Approximate values: calculated results with some random noise added.

Turning to Te in place of Ge or Si at the interface of Si0.5Ge0.5 on Si(001) (1.69×10¹⁴ per cm²) (remark: the alloy is an ordered stand-in), the approximate DFT (r2SCAN) interfacial segregation energy (Si bulk reference) amounts to about -0.03 eV.
The approximate DFT (r2SCAN) value of the energy of segregation to the interface from within In0.5Al0.5P for Zn in place of Al, Ga or In at the interface of In0.5Al0.5P on In0.5Ga0.5P(001) (1.55×10¹⁴ per cm²) is -0.22 eV.
Method: approximate DFT (r2SCAN); property: energy of segregation to the interface from within In0.5Ga0.5As; structure: B in place of Ga or In at the interface of In0.5Ga0.5As on InP(001) (1.43×10¹⁴ per cm²); value: about -0.1 eV.
In this work, the interfacial segregation energy (Ge bulk reference) for Be_Ge or Be_Si at the Ge/Si(110) interface (1.59×10¹⁴ per cm²) at the approximate DFT (r2SCAN) level is about 0.2 eV.
Turning to Cu as an interstitial at the interface of In0.5Ga0.5As on InP(001) (1.43×10¹⁴ per cm²), the approximate DFT (r2SCAN) energy of segregation to the interface from within InP amounts to 0.0 eV.
